Learned estimates of DFT results for possibly hypothetical materials (not simulated directly)

ML-HSE06 hybrid DFT predicts that amorphous Si-Ta-Ti-O-N (cation ratio Si:Ta:Ti = 80:14:6, N/(N+O) = 0.39) (remark: a learned potential made the glass) has an estimated band gap including tail states of 3.15 eV.

ML-r2SCAN+D3 predicts that amorphous Ga–Ge (36 at.% Ga and 64 at.% Ge) (remark: a learned potential made the glass) has an estimated gap without tail states of 1.51 eV.